Provenance: each value below was estimated by a machine-learned model emulating the named method, and none was calculated or measured. Some random noise has been added.

According to estimated HSE, the pair binding energy (positive if bound) for neutral pair from neutral constituents for Te at a substitutional site adjacent to Br at a substitutional site (Te(Si)–Br(Si)) in Si equals about 2.2 eV.
What does estimated HSE give for the pairing energy (neutral defects, > 0 is attractive) of the Ta–W complex (Taᵢ–Wᵢ) in zinc-blende Si₀.₅Ge₀.₅ (long-range-ordered alloy)? 0.98 eV.
Here the interstitial trapping energy for an extra Pd atom between lattice sites added to the dopant-decorated vacancy Bi4V in diamond-cubic Ge (Fd-3m) (remark: all defects neutral) is given by estimated HSE as about 0.7 eV.
The estimated HSE functional places the binding energy (positive if they attract) (between neutral defects) for the phosphorus–palladium complex (P_Si–Pd_Si) in zinc-blende SiGe (long-range-ordered alloy) at 1.61 eV.
For a pair made of a Sb atom occupying a Ge lattice site and an interstitial vanadium atom in zinc-blende SiGe (F-43m, cubic, ordered alloy), estimated HSE gives the binding energy (positive if they attract) (between neutral defects) as 0.30 eV.
